According to ML-r2SCAN, ZrNiPt$_4$Al$_2$ [P-3m1, no. 164] has a degree of transport spin polarisation of 9 %.